Surrogate-model predictions

At the estimated r²SCAN level, He migration by the interstitial mechanism in Ga2O3 (C2/m) (β-phase, charge 0) shows a migration barrier of 0.54 eV. According to ML-estimated r²SCAN, rhenium hopping between interstitial positions in β-Si3N4 (q = +3) has a migration barrier of 1 eV.